ML estimates for known or invented materials (not simulated directly):

## Ge in Fd-3m, substitutional Sb dopant
ML-DFT-HSE06 results
remark: further charges may be stable
transition level above valence band (+1/0): 0.91 eV

## TiAgZn4 in P6/mmm, neutral Ag monovacancy, Ag-rich
ML-DFT-r2SCAN results
defect formation energy: 0.60 eV

## CaFI in Pnma
ML-r2SCAN+rVV10 results
remark: without LO-TO splitting
top optical phonon: 354 cm-1

## Se3As8 in R-3, (10-10) surface
ML-RPBE results
adsorption energy of O by RPBE: 1.07 eV

## MgGeO3 in Cmcm, Fe on Mg's site
ML-DFT-HSE06 results
remark: further charges may be stable
transition level above valence band (0/-1): 4.79 eV

## amorphous gallium tantalum oxide (Ta/(Ga+Ta) = 0.17)
ML-DFT-HSE06 results
remark: a learned potential made the glass
estimated gap with tail states: 4.45 eV

## Sr4Cu2Au5 in P2/m
ML-DFT-r2SCAN results
energy of formation: -0.57 eV/atom

## Sr2BiFeO6 (31-2) surface in C2/m
ML-DFT-r2SCAN results
ionization energy: 5.62 eV

## NaCoPtO4 in Pnma
ML-DFT-r2SCAN results
remark: without LO-TO splitting
top optical phonon: 706 cm-1

## Fe3V/HfO2
ML-DFT-r2SCAN results
remark: a learned potential made the glass
unrelaxed work of separation: 2.80 J/m²

## In0.125Al0.6875Ga0.1875As0.875P0.125/InGaP (56.25% In) interface (substrate: GaAs(001))
ML-HSE06 + spin-orbit coupling results
remark: this method failed a lab check
electron barrier from the first layer into the second: -0.13 eV

## L12 NbRh3(100) covered by tetragonal LaCuOSe(102)
ML-r2SCAN+rVV10 results
remark: this method failed a lab check
work of separation: 2.35 J/m²

## Be3Y4N6 in P-6m2
ML-DFT-r2SCAN results
energy of formation: -1.53 eV/atom

## BaMnO(MoO4) in P21/c
ML-r2SCAN+U and HSE06 results
static permittivity: 10.1

## CaNiPd in C2/m
ML-DFT-r2SCAN results
plasma frequency: 3.24 eV

## In2GaAlP4 in I-4
ML-r2SCAN and r2SCAN+rVV10 results
static permittivity: 11.5

## Re(0001) coating on B-ended Ta2B(001)
ML-r2SCAN+rVV10 results
remark: this method failed a lab check
work of separation: 5.44 J/m²

## Fm-3m Pt(111) on P63/mmc Na3As(10-10), fit 2
ML-r2SCAN+rVV10 with HSE06 band edges results
remark: this method failed a lab check
electron barrier: -0.06 eV

## ScRe2/CdS(10-10) contact
ML-DFT-r2SCAN results
interface energy: -0.27 J/m²

## Al0.9375Ga0.0625As0.5Sb0.5/ZnTe on GaSb(110)
ML-HSE06 + spin-orbit coupling results
remark: this method failed a lab check
electron barrier from the first layer into the second: 0.35 eV

## Zr3PtC (011) surface in Imma
ML-DFT-r2SCAN results
surface energy: 2.11 J/m2

## Sr3AsP in P21/c
ML-r2SCAN+rVV10 results
mean electron mass: 0.271 m_e

## amorphous Ta74Mg15Sb11 oxide
ML-DFT-r2SCAN results
remark: a learned potential made the glass
formation energy: -2.78 eV/atom

## crystalline Re on amorphous HfO2 with 4.5 O/nm² between them
ML-DFT-r2SCAN results
remark: a learned potential made the glass; this method failed a lab check
effective work function: 4.57 eV